ML-r2SCAN with HSE06 band edges predicts that interstitial F in RaZrF6 [Fm-3m] (remark: further charges may be stable) has a trap level Et − Ev (+/0) of 0.88 eV. ML-DD-RSH-CAM predicts that a tellurium-on-cadmium antisite defect in Cd₂TeSe [R3m] (remark: further charges may be stable) has a trap level Et − Ev (+/0) of 0.62 eV. ML-HSE06 gives Be on B's site in BaGe2B6 [R3m] (remark: further charges may be stable) a trap level Et − Ev (+/0) of 0.29 eV. ML-HSE06 predicts that strontium on the silver site in Ag₂ZnGeS₄ [P2/c] (remark: further charges may be stable) has a trap level Et − Ev (+/0) of 2.06 eV. ML-r2SCAN with HSE06 band edges gives nitrogen on the carbon site in SiC [P6₃mc] (remark: further charges may be stable) a trap level Et − Ev (+/0) of 2.93 eV. ML-r2SCAN with HSE06 band edges gives a cesium-on-tin antisite defect in CsSnSb [P3m1] (remark: further charges may be stable) a trap level Et − Ev (+/0) of 0.07 eV. ML-r2SCAN+rVV10 with HSE06 band edges predicts that manganese on the indium site in Na₃Tm₂InSe₆ [C2/m] (remark: further charges may be stable; 4f levels left out) has a trap level Et − Ev (+/0) of 0.53 eV. ML-HSE06 gives silicon on the gallium site in AgMg₂GaTe₄ [I4̄2m] (remark: further charges may be stable) a trap level Et − Ev (+/0) of 1.70 eV. ML-r2SCAN with HSE06 band edges predicts that sulfur on the nitrogen site in BaZrN₂ [P4/nmm] (remark: further charges may be stable) has a trap level Et − Ev (+/0) of 2.08 eV. ML-HSE06 gives a calcium vacancy defect in Ca₂Zn₂P₃ [C2/m] (remark: further charges may be stable) a trap level Et − Ev (+/0) of 0.03 eV. ML-HSE06 predicts that vanadium on the zinc site in Cd₃ZnO₄ [P4̄3m] (remark: further charges may be stable) has a trap level Et − Ev (+/0) of 1.51 eV. ML-r2SCAN with HSE06 band edges predicts that nickel on the indium site in Bi₃InO₆ [Cmc2₁] (remark: further charges may be stable) has a trap level Et − Ev (+/0) of 0.64 eV. ML-r2SCAN with HSE06 band edges predicts that Ti on Al's site in Sr2Al2O5 [Ima2] (remark: further charges may be stable) has a trap level Et − Ev (+/0) of 3.29 eV. ML-HSE06 gives magnesium on the copper site in AgCuCdSiSe₄ [I4̄] (remark: further charges may be stable) a trap level Et − Ev (+/0) of 1.34 eV. ML-HSE06 gives a tellurium-on-zinc antisite defect in Zn₄TeSe₃ [R3m] (remark: further charges may be stable) a trap level Et − Ev (+/0) of 0.17 eV. ML-r2SCAN+rVV10 with HSE06 band edges predicts that a sulfur vacancy defect in Pt₂GeS₆ [C2/m] (remark: further charges may be stable) has a trap level Et − Ev (+/0) of 0.88 eV.